| formula | space group | method | result |
|---|---|---|---|
| CdGa4Sb4S | R3m | ML-r²SCAN+rVV10 | estimated hydrostatic deformation potential of the gap (dE_g/dlnV) -4.93 eV |
| O12H14ClCuN2 | P-1 | ML-r²SCAN+rVV10 shifted to the HSE06 gap | index of refraction n for 589 nm light 1.55 |
| Ca3Mg3P8 | Immm | ML-DFT (r2SCAN) | minimum unscreened plasma energy over polarizations 1.02 eV |
| MnOS | Imma | ML-r²SCAN+U | mean phonon frequency 322 cm-1 |